Output of a DFT surrogate for real and hypothetical materials.

Within ML-r²SCAN, a Zr5Si3/GaP(110) stack is found to have an interface energy per unit area of 0.16 J m-2.

Within ML-r²SCAN, a Pt3Te4/AlN(0001) stack is found to have an interface energy per unit area of 1.96 J m-2.

HfNi2Si2 on O-terminated diamond(001) was studied in ML-r²SCAN, where its interface energy per unit area equals -3.20 J m-2.

Within ML-r²SCAN, a MgCu2/ZnSe(110) stack is found to have an interface energy per unit area of 0.13 J m-2.

Within ML-r²SCAN, La3In on H-terminated diamond(110) is found to have an interface energy per unit area of -0.13 J m-2.

an Y5Sn3/InP(110) stack was studied in ML-r²SCAN, where its interface energy per unit area equals -1.19 J m-2.

Within ML-r²SCAN, a Pt2Sn3/CdS(10-10) stack is found to have an interface energy per unit area of 0.76 J m-2.

an ErZn12/SiGe(110) stack was studied in ML-r²SCAN, where its interface energy per unit area equals 0.85 J m-2.